Surrogate-model predictions

[ML-DFT (r2SCAN)] β-Ga2O3, interstitial Mn (Mn_i) diffusion, q = +1: migration barrier = 0.3 eV